These calculated values have been blurred a little, so none is exact.

With the approximate HSE06 hybrid DFT functional, the (3+/+) transition level below the conduction band for a V_O-H_i pair in bixbyite indium(III) oxide (Ia-3, no. 206) (remark: the atom fills the vacancy) works out to 0.86 eV.
System: N on O's site next to a vacancy of O in monoclinic HfO2 (P21/c) (remark: the host may rearrange around N_O–v_O(+5); the host may rearrange around N_O(+3)); functional: approximate PBE0; binding energy (positive if bound) for N_O^{3+} + V_O^{2+} -> (N_O-V_O)^{5+}: -0.53 eV.
[approximate r2SCAN meta-GGA] The energy barrier for migration along [1 0 0] for migration of the P interstitial in polar orthorhombic hafnia (singly negative) is about 1.14 eV.
For a system consisting of a Ca3Ta/amorphous SiO2 stack (remark: a learned potential made the glass), the approximate r2SCAN meta-GGA unrelaxed work of separation is about 3.11 J m-2.
